Neural-network predictions (not calculations).

Task: estimate the ML-DFT (r2SCAN) result for cubic Co₆LiY₁₂ (Im-3, no. 204).
Answer: ħω_p 1.42 eV

Q: What does ML-DFT (r2SCAN) give for rhombohedral Al₂Mn₃Ni₃ (R3m, no. 160)?
A: The ħω_p is 4.10 eV.

Q: What does ML-DFT (r2SCAN) give for tetragonal Al₄CuNi₃ (P4/mmm, no. 123)?
A: The ħω_p is 6.41 eV.

Task: estimate the ML-DFT (r2SCAN) result for cubic Ge₄In₃Rh₃ (Im-3m, no. 229).
Answer: ħω_p 3.38 eV

Task: estimate the ML-DFT (r2SCAN) result for monoclinic SSbSc₃ (Cm, no. 8).
Answer: ħω_p 1.58 eV

Task: estimate the ML-DFT (r2SCAN) result for orthorhombic Fe₂InSi₉ (Cmcm, no. 63).
Answer: ħω_p 2.47 eV

Q: What does ML-DFT (r2SCAN) give for tetragonal SSbU (P4/nmm, no. 129)?
A: The ħω_p is 3.84 eV.

Task: estimate the ML-DFT (r2SCAN) result for orthorhombic Mg₃NbRh₄ (Pmmm, no. 47).
Answer: ħω_p 3.63 eV

Task: estimate the ML-DFT (r2SCAN) result for Zn3Sn2Ga (P21/m).
Answer: ħω_p 7.04 eV

Q: What does ML-DFT (r2SCAN) give for trigonal Cu₃Ni₂Pt₂Ti (P312, no. 149)?
A: The ħω_p is 3.50 eV.

Q: What does ML-r2SCAN+rVV10 give for rhombohedral Hf₅P₂Te₄ (R-3m, no. 166)?
A: The ħω_p is 2.01 eV.

Q: What does ML-DFT (r2SCAN) give for tetragonal CoFeGa₂Rh₄ (P4/mmm, no. 123)?
A: The ħω_p is 4.17 eV.

Q: What does ML-r2SCAN+rVV10 give for monoclinic Br₃Cl₂Fr₆ (C2/m, no. 12)?
A: The ħω_p is 0.84 eV.

Q: What does ML-r2SCAN, from the Fermi surface give for orthorhombic V₃Zr₂ (Cmce, no. 64)?
A: The directionally averaged Drude plasma energy is 2.08 eV.

Task: estimate the ML-DFT (r2SCAN) result for Zr9In5MoPd2 (I4/mmm).
Answer: ħω_p 2.58 eV

Task: estimate the ML-DFT (r2SCAN) result for NiGe3 (P-1).
Answer: ħω_p 4.61 eV

Q: What does ML-DFT (r2SCAN) give for YAg5Ga2 (P21/m)?
A: The ħω_p is 4.44 eV.

Task: estimate the ML-DFT (r2SCAN) result for orthorhombic N₃V₃YZr₂ (Pmm2, no. 25).
Answer: Drude plasma frequency calculated with r2SCAN 2.75 eV

Q: What does ML-r2SCAN+rVV10 give for trigonal Cu₃La₁₂LiS₂Te₆ (P312, no. 149)?
A: The ħω_p is 1.69 eV.

Task: estimate the ML-DFT (r2SCAN) result for YCuCo (P-62m).
Answer: ħω_p 2.35 eV

Q: What does ML-DFT (r2SCAN) give for rhombohedral Be₁₆CoCuY₄ (R3m, no. 160)?
A: The ħω_p is 2.38 eV.

Task: estimate the ML-DFT (r2SCAN) result for hexagonal NSn₃Y₅ (P6₃/mcm, no. 193).
Answer: ħω_p 1.13 eV

Task: estimate the ML-DFT (r2SCAN) result for In5Fe2Ni3Ge5 (P-6m2).
Answer: ħω_p 2.75 eV

Q: What does ML-DFT (r2SCAN) give for orthorhombic B₄NbV (Immm, no. 71)?
A: The ħω_p is 6.34 eV.